| crystal | space group | case | functional | remark | result |
|---|---|---|---|---|---|
| non-crystalline Te51Ge30S19 | - | - | ML-r2SCAN | a learned potential made the glass | static relative permittivity 19.3 |
| Ba3In2Pd12Au3 | I213 | - | ML-r2SCAN | - | plasma frequency ωp 2.84 eV |
| Rb4Li6MgHBr11 | P3m1 | - | ML-r2SCAN+rVV10 | - | bulk modulus 19.9 GPa |
| MoAs3Te6 | R3m | neutral tellurium vacancy (V_Te), Te-rich | ML-r2SCAN+rVV10 | - | defect formation enthalpy ΔHf 1.33 eV |
| LaPd5 deposited on ZnSe(001) | - | - | ML-r2SCAN | - | interfacial energy per unit area (γ_int) -0.31 J m-2 |
| VCuZnTe2 | Cmc21 | - | ML-r2SCAN+rVV10 | - | conduction-band effective mass 1.95 m0 |
| Ag(001) bonded to B-terminated NbB2(0001) | - | - | ML-r2SCAN+rVV10 | this method failed a lab check | work of separation W_sep 2.41 J m-2 |
| MnZn7Fe4Au7 | Fmmm | - | ML-r2SCAN | - | modulus of rigidity 34.3 GPa |
| TiPd5In4 | Cmmm | - | ML-r2SCAN | - | plasma frequency ωp 4.11 eV |
| non-crystalline Y0.66Zn0.3Al0.04O1.07N0.19 | - | - | ML-HSE06 | a learned potential made the glass | estimated band gap (tail states included) 3.55 eV |
| amorphous Si78Al22 oxynitride with 20% N | - | - | ML-HSE06 | a learned potential made the glass | estimated band gap (tail states included) 5.01 eV |
| Cs2BaPbBi2 | P4/nmm | - | ML-r2SCAN+rVV10 | - | formation energy from the elements -0.64 eV atom⁻¹ |